Estimated by a model fitted to DFT

I-4 Ni3P(110) on Fm-3m Cu(100)
functional: ML-estimated r2SCAN+rVV10
work of separation per unit area: 2.82 J/m^2

C15 MgCu$_2$(111) on top of tetragonal Mo$_5$Si$_3$(110)
functional: ML-estimated r2SCAN+rVV10
work of separation per unit area: 3.51 J/m^2

Fm-3m Cu(111) on F-43m DyNiSb(100)
functional: ML-estimated r2SCAN+rVV10
remark: this method failed a lab check: work of separation
work of separation per unit area: 2.33 J/m^2

Hf(0001)/delafossite-structured PdCoO$_2$(01$\bar{1}$2)
functional: ML-estimated r2SCAN+rVV10
remark: this method has passed no lab check, and failed one on pairs that react
interface separation energy: 4.26 J/m^2

Fm-3m Pb(111) on Pmmn Cu3Ge(001)
functional: ML-estimated r2SCAN+rVV10
work of separation per unit area: 1.56 J/m^2

monoclinic SrNb$_2$O$_6$(010) on top of tetragonal CuGaS$_2$(110)
functional: ML-estimated r2SCAN+rVV10
work of separation per unit area: 0.54 J/m^2

trigonal PtSe$_2$(0001) on top of cubic Ir(111)
functional: ML-estimated r2SCAN+rVV10
work of separation per unit area: 1.66 J/m^2

tetragonal CuGaS$_2$(110) on top of tetragonal TmOI(001)
functional: ML-estimated r2SCAN+rVV10
work of separation per unit area: 0.23 J/m^2

cubic ZrIr$_3$(111) on top of orthorhombic ScGe(010)
functional: ML-estimated r2SCAN+rVV10
work of separation per unit area: 3.25 J/m^2

P63/mmc Be(10-10) on P2/c ScTaO4(11-1)
functional: ML-estimated r2SCAN+rVV10
remark: this method failed a lab check: work of separation
work of separation per unit area: 1.39 J/m^2

orthorhombic Ru$_2$Si(010) on top of orthorhombic LiB$_3$O$_5$(100)
functional: ML-estimated r2SCAN+rVV10
remark: this method failed a lab check: work of separation
work of separation per unit area: 0.79 J/m^2

RuAl(110)/pseudobrookite-structured Ta$_3$N$_5$(110)
functional: ML-estimated r2SCAN+rVV10
remark: this method failed its lab check
interface separation energy: 2.32 J/m^2

scheelite-type ZrGeO$_4$(001) on top of cubic BAs(100)
functional: ML-estimated r2SCAN+rVV10
work of separation per unit area: 1.16 J/m^2

tetragonal CrO$_2$(110) on top of tetragonal Bi$_2$O$_2$Se(101)
functional: ML-estimated r2SCAN+rVV10
remark: this method failed a lab check: work of separation
work of separation per unit area: 0.79 J/m^2

rock-salt PaAs(100) on top of cubic Mg$_3$NF$_3$(100)
functional: ML-estimated r2SCAN+rVV10
remark: this method failed a lab check: work of separation
work of separation per unit area: 1.95 J/m^2

cubic ZrB$_{12}$(110) on top of trigonal Ta$_2$C(0001)
functional: ML-estimated r2SCAN+rVV10
work of separation per unit area: 5.64 J/m^2

bcc Nb(110) on top of rhombohedral LaAlO$_3$(0001)
functional: ML-estimated r2SCAN+rVV10
remark: this method failed a lab check: work of separation
work of separation per unit area: 1.51 J/m^2

rhombohedral MoS$_2$(0001) on top of tetragonal Ba$_2$OTe(001)
functional: ML-estimated r2SCAN+rVV10
work of separation per unit area: 0.36 J/m^2

η′-Cu$_6$Sn$_5$(110) on top of tetragonal BaMoO$_4$(001)
functional: ML-estimated r2SCAN+rVV10
remark: this method failed a lab check: work of separation
work of separation per unit area: 0.55 J/m^2

Pm-3m Ti3AlN(110) on Fm-3m SrSe(100)
functional: ML-estimated r2SCAN+rVV10
remark: this method failed a lab check: work of separation
work of separation per unit area: 1.15 J/m^2

tetragonal InGaP$_2$(100) [zincblende (110)] on top of orthorhombic PdSe$_2$(001)
functional: ML-estimated r2SCAN+rVV10
work of separation per unit area: 0.45 J/m^2

cubic Cu$_3$TaS$_4$(110) on top of rhombohedral BiAlO$_3$(11$\bar{2}$0)
functional: ML-estimated r2SCAN+rVV10
work of separation per unit area: 1.08 J/m^2

orthorhombic HfSi$_2$(010) on top of orthorhombic PdSe$_2$(001)
functional: ML-estimated r2SCAN+rVV10
remark: this method failed a lab check: work of separation
work of separation per unit area: 1.94 J/m^2

Cmcm ScGe2(010) on P63/mmc Ti3SiC2(0001)
functional: ML-estimated r2SCAN+rVV10
work of separation per unit area: 4.74 J/m^2